Neural-network predictions for possibly hypothetical materials

tetragonal Y2CoNiB2Pd2Rh2 (space group P4/mmm) / ML-r2SCAN / cohesion energy: 5.52 eV/atom
YCo2Ir2B (space group P4/mmm) / ML-r2SCAN / spin polarisation of the current: 13 %
Fd-3m ZnGa2O4(110) on Fd-3m CoCr2O4(100) / ML-r2SCAN+rVV10 with HSE06 band edges / barrier height for electrons going from CoCr2O4 to ZnGa2O4: -0.89 eV
monoclinic Ti3PtFe (space group C2/m) / ML-r2SCAN / V/N: 15.2 A^3/atom